Machine-learning estimates for possibly hypothetical materials (not simulated directly):

When Cu3Pt4W in I4/mmm is calculated with ML-DFT-r2SCAN, the bulk modulus B0 is 239 GPa. We ran ML-r2SCAN+rVV10 with HSE06 band edges on 1L phosphorene in contact with Sb(0001) (remark: this method failed a lab check) and found that its electron barrier height is 0.5 eV. We ran ML-DFT-r2SCAN on magnesium molybdate (MgMoO4) in C2/m (at 300 K) and found that its lattice thermal conductivity κ_pure of isotopically pure material is 2.0 W m⁻¹ K⁻¹. When Si(100) contacted by Y2In is calculated with ML-r2SCAN with HSE06 band edges (remark: this method failed a lab check), the electron barrier height is 0.1 eV.